Learned estimates of DFT results for real and hypothetical materials

We ran an ML model of a learned potential on amorphous As31Ge17Si7Se45 and found that its mass density is 4.1 g/cm^3.
We ran ML-r²SCAN+rVV10 on a TaN (100) contact to monolayer GaS and found that its rigid work of separation is 2.1 J/m^2.